Surrogate-model predictions

When W5Si3(101) covered by Ir(111) is calculated with surrogate r²SCAN+rVV10 (remark: this method has passed no lab check, and failed one on pairs that react), the interfacial work of separation is 5.2 J m-2.
When KBr(110) [Fm-3m] covered by GeAsSe(001) [Pnna] is calculated with surrogate r²SCAN+rVV10, the interfacial work of separation is 0.2 J m-2.
When Au(111) [Fm-3m] covered by Ti6O(0001) [P-31c] is calculated with surrogate r²SCAN+rVV10, the interfacial work of separation is 4.6 J m-2.
When Ta5B6(010) [Cmmm] covered by PdSi(111) [Pnma] is calculated with surrogate r²SCAN+rVV10, the interfacial work of separation is 3.7 J m-2.
When Ni3Si(110) [Pm-3m] covered by Co(10-11) [P63/mmc] is calculated with surrogate r²SCAN+rVV10, the interfacial work of separation is 4.4 J m-2.
We ran surrogate r²SCAN+rVV10 on Fm-3m TaN(100) on Pnnm RuAs2(101) (remark: this method failed a lab check: work of separation) and found that its interfacial work of separation is 2.7 J m-2.
We ran surrogate r²SCAN+rVV10 on AlP(100) [F-43m] covered by Nb(111) [Im-3m] (remark: this method failed a lab check: work of separation) and found that its interfacial work of separation is 3.9 J m-2.
When TiAl3(001) [I4/mmm] covered by K(100) [Im-3m] is calculated with surrogate r²SCAN+rVV10, the interfacial work of separation is 0.9 J m-2.
When β-gallia-type Ga2O3(010) covered by Cr(110) is calculated with surrogate r²SCAN+rVV10 (remark: this method failed a lab check: a work of adhesion's change between two substrates), the interfacial work of separation is 3.1 J m-2.
When Fm-3m TiC(100) on Fm-3m HfO2(111) is calculated with surrogate r²SCAN+rVV10 (remark: this method failed a lab check: work of separation), the interfacial work of separation is 1.1 J m-2.
When I4/m Ti4O5(100) on Cmc21 Rb2Se3(110) is calculated with surrogate r²SCAN+rVV10 (remark: this method failed a lab check: work of separation), the interfacial work of separation is 1.2 J m-2.
When Na(111) [Im-3m] covered by Zr3Al3C5(0001) [P63/mmc] is calculated with surrogate r²SCAN+rVV10, the interfacial work of separation is 1.4 J m-2.